Machine-learning estimates, not calculations

- bixbyite Y2O3, B interstitial migration, 3+ charge state: ML-estimated r2SCAN migration barrier 2 eV
- SiC (space group P63mc), I migration by the vacancy mechanism, 4H, on C's site, paired with a vacancy of C, charge -1: ML-predicted r2SCAN migration barrier 4.38 eV
- wurtzite GaN (space group No. 186), Hf–Cd defect pair (Hf_Ga–Cd_Ga): ML-HSE06 binding energy (positive if they attract) (between neutral defects) 3.29 eV
- sapphire (Al2O3), F–Ba defect pair (F_O–Ba_Al): ML-HSE06 (remark: shallow levels aren't counted) transition level above valence band (+1/0) 1.18 eV
- HfSiO4 (space group I41/amd), Fe on Hf's site next to P on Hf's site: ML-HSE06 (remark: shallow levels aren't counted) transition level above valence band (0/-1) 3.76 eV
- β-Ga2O3 (space group C2/m), interstitial Li next to interstitial Li: ML-HSE06 binding energy (positive if they attract) (between neutral defects) -0.19 eV
- zircon (ZrSiO4), Mn–Zr defect pair (Mn_i–Zr_O): surrogate HSE06 binding energy (positive if they attract) (between neutral defects) 1.74 eV
- wurtzite AlN, vacancy–Se defect pair (V_N–Se_N): ML-estimated HSE06 (remark: shallow levels aren't counted) transition level above valence band (+2/+1) 3.42 eV